Crystal, Symmetry, Method, Result
monoclinic CuY3Pt4, No. 6, ML-r²SCAN, T_Debye 224 K
monoclinic bismuth nickel manganese oxide, No. 15, ML-r²SCAN+U, ZPVE 58.1 meV per atom